Neural-network predictions for known or invented materials (not simulated directly).

In0.25Ga0.75As0.125P0.875/AlAs (substrate: In0.3125Ga0.6875As(001))
functional: ML-HSE06+SOC
remark: this method failed a lab check
valence band offset of In0.25Ga0.75As0.125P0.875 with respect to AlAs: 0.3 eV

In0.1875Al0.8125As0.8125Sb0.1875/In0.3125Ga0.6875As0.1875P0.8125 (substrate: AlAs0.9375Sb0.0625(110))
functional: ML-HSE06+SOC
remark: this method failed a lab check
valence band offset of In0.1875Al0.8125As0.8125Sb0.1875 with respect to In0.3125Ga0.6875As0.1875P0.8125: 0.3 eV

In0.5Al0.125Ga0.375As/AlAs1−xPx (x = 0.125) (substrate: InAs(001))
functional: ML-HSE06+SOC
remark: this method failed a lab check
valence band offset of In0.5Al0.125Ga0.375As with respect to AlAs0.875P0.125: 0.3 eV

CdS1−xTex (x = 0.0625)/InP (substrate: InP(110))
functional: ML-HSE06+SOC
remark: this method failed a lab check
valence band offset of CdS0.9375Te0.0625 with respect to InP: -0.6 eV

CdSe/MgSe1−xTex (x = 0.1875) (substrate: CdTe(001))
functional: ML-HSE06+SOC
remark: this method failed a lab check
valence band offset of CdSe with respect to MgSe0.8125Te0.1875: 0.3 eV

InxAl1−xN (x = 0.0625)/CdxZn1−xO (x = 0.0625) (substrate: Cd0.125Zn0.875O(0001))
functional: ML-HSE06+SOC
remark: this method failed a lab check
valence band offset of In0.0625Al0.9375N with respect to Cd0.0625Zn0.9375O: -0.4 eV

In0.8125Ga0.1875As0.875Sb0.125/InAs1−xPx (x = 0.3125) (substrate: GaSb(001))
functional: ML-HSE06+SOC
remark: this method failed a lab check
valence band offset of In0.8125Ga0.1875As0.875Sb0.125 with respect to InAs0.6875P0.3125: 0.2 eV

Hg0.25Zn0.75S0.5Te0.5/Hg0.0625Mg0.9375S on GaAs(001)
functional: ML-HSE06+SOC
remark: this method failed a lab check
valence band offset of Hg0.25Zn0.75S0.5Te0.5 with respect to Hg0.0625Mg0.9375S: 2.0 eV

In0.75Ga0.25As0.5625P0.4375/In0.5Ga0.5As0.5625Sb0.4375 on InP(001)
functional: ML-HSE06+SOC
remark: this method failed a lab check
valence band offset of In0.75Ga0.25As0.5625P0.4375 with respect to In0.5Ga0.5As0.5625Sb0.4375: -0.7 eV

In0.0625Ga0.9375As0.125Sb0.875/InAs1−xPx (x = 0.6875) (substrate: InAs(001))
functional: ML-HSE06+SOC
remark: this method failed a lab check
valence band offset of In0.0625Ga0.9375As0.125Sb0.875 with respect to InAs0.3125P0.6875: 0.7 eV

Zn0.875Cd0.125Se0.1875Te0.8125/In0.0625Al0.75Ga0.1875As0.125Sb0.875 (substrate: GaSb(001))
functional: ML-HSE06+SOC
remark: this method failed a lab check
valence band offset of Zn0.875Cd0.125Se0.1875Te0.8125 with respect to In0.0625Al0.75Ga0.1875As0.125Sb0.875: -0.5 eV

ZnxCd1−xSe (x = 0.3125)/CdSe (substrate: Al0.625Ga0.375As(001))
functional: ML-HSE06+SOC
remark: this method failed a lab check
valence band offset of Zn0.3125Cd0.6875Se with respect to CdSe: -0.1 eV

In0.1875Al0.125Ga0.6875As/AlxGa1−xAs (x = 0.125) (substrate: GaAs(110))
functional: ML-HSE06+SOC
remark: this method failed a lab check
valence band offset of In0.1875Al0.125Ga0.6875As with respect to Al0.125Ga0.875As: 0.1 eV

HgxCd1−xS (x = 0.5)/Cd0.375Mg0.625S0.9375Se0.0625 (substrate: Hg0.5Cd0.5S(110))
functional: ML-HSE06+SOC
remark: this method failed a lab check
valence band offset of Hg0.5Cd0.5S with respect to Cd0.375Mg0.625S0.9375Se0.0625: 0.6 eV

GaP1−xSbx (x = 0.5)/AlAs1−xPx (x = 0.6875) (substrate: GaP(001))
functional: ML-HSE06+SOC
remark: this method failed a lab check
valence band offset of GaP0.5Sb0.5 with respect to AlAs0.3125P0.6875: 1.5 eV

In0.125Al0.875As0.25Sb0.75/InxGa1−xP (x = 0.875) (substrate: AlSb(001))
functional: ML-HSE06+SOC
remark: this method failed a lab check
valence band offset of In0.125Al0.875As0.25Sb0.75 with respect to In0.875Ga0.125P: 0.3 eV

GaAs0.875P0.125/Al0.375Ga0.625As on GaP0.75Sb0.25(110)
functional: ML-HSE06+SOC
remark: this method failed a lab check
valence band offset of GaAs0.875P0.125 with respect to Al0.375Ga0.625As: 0.1 eV

AlP/Al0.9375Ga0.0625As0.375P0.625 on GaP0.5Sb0.5(001)
functional: ML-HSE06+SOC
remark: this method failed a lab check
valence band offset of AlP with respect to Al0.9375Ga0.0625As0.375P0.625: -0.2 eV

AlSb/Hg0.1875Zn0.8125Se0.25Te0.75 (substrate: In0.875Al0.125As(001))
functional: ML-HSE06+SOC
remark: this method failed a lab check
valence band offset of AlSb with respect to Hg0.1875Zn0.8125Se0.25Te0.75: 0.4 eV

GaAs1−xPx (x = 0.5625)/In0.8125Al0.1875As0.25P0.75 (substrate: GaAs(110))
functional: ML-HSE06+SOC
remark: this method failed a lab check
valence band offset of GaAs0.4375P0.5625 with respect to In0.8125Al0.1875As0.25P0.75: 0.0 eV

In0.6875Ga0.3125P/GaAs0.8125P0.125Sb0.0625 on InP(110)
functional: ML-HSE06+SOC
remark: this method failed a lab check
valence band offset of In0.6875Ga0.3125P with respect to GaAs0.8125P0.125Sb0.0625: -0.5 eV

GaN/In0.3125Al0.1875Ga0.5N (substrate: AlN(10−10))
functional: ML-HSE06+SOC
remark: this method failed a lab check
valence band offset of GaN with respect to In0.3125Al0.1875Ga0.5N: -0.2 eV

In0.25Ga0.75As0.3125Sb0.6875/InxGa1−xP (x = 0.875) (substrate: In0.375Ga0.625As(110))
functional: ML-HSE06+SOC
remark: this method failed a lab check
valence band offset of In0.25Ga0.75As0.3125Sb0.6875 with respect to In0.875Ga0.125P: 1.2 eV

ZnSe1−xTex (x = 0.9375)/ZnTe (substrate: ZnTe(001))
functional: ML-HSE06+SOC
remark: this method failed a lab check
valence band offset of ZnSe0.0625Te0.9375 with respect to ZnTe: 0.0 eV

Al0.625Ga0.375As0.5Sb0.5/In0.25Al0.75As0.6875Sb0.3125 (substrate: InP(001))
functional: ML-HSE06+SOC
remark: this method failed a lab check
valence band offset of Al0.625Ga0.375As0.5Sb0.5 with respect to In0.25Al0.75As0.6875Sb0.3125: 0.1 eV

GaAs/ZnSe1−xTex (x = 0.125) (substrate: InP(001))
functional: ML-HSE06+SOC
remark: this method failed a lab check
valence band offset of GaAs with respect to ZnSe0.875Te0.125: 0.7 eV

InxGa1−xP (x = 0.25)/GaAs (substrate: AlAs(001))
functional: ML-HSE06+SOC
remark: this method failed a lab check
valence band offset of In0.25Ga0.75P with respect to GaAs: -0.4 eV

GaAs/ZnS1−xSex (x = 0.4375) (substrate: Ge(001))
functional: ML-HSE06+SOC
remark: this method failed a lab check
valence band offset of GaAs with respect to ZnS0.5625Se0.4375: 1.1 eV

Al0.25Ga0.75As0.5P0.5/GaAs0.1875P0.5Sb0.3125 (substrate: Zn0.8125Mg0.1875Se(110))
functional: ML-HSE06+SOC
remark: this method failed a lab check
valence band offset of Al0.25Ga0.75As0.5P0.5 with respect to GaAs0.1875P0.5Sb0.3125: -0.5 eV

In0.75Ga0.25As0.75Sb0.25/InP (substrate: GaSb(001))
functional: ML-HSE06+SOC
remark: this method failed a lab check
valence band offset of In0.75Ga0.25As0.75Sb0.25 with respect to InP: 0.5 eV

InAs/InxGa1−xSb (x = 0.0625) (substrate: In0.875Al0.125As(001))
functional: ML-HSE06+SOC
remark: this method failed a lab check
valence band offset of InAs with respect to In0.0625Ga0.9375Sb: -0.7 eV

InP/In0.6875Al0.3125As0.5625P0.4375 on InP(001)
functional: ML-HSE06+SOC
remark: this method failed a lab check
valence band offset of InP with respect to In0.6875Al0.3125As0.5625P0.4375: -0.1 eV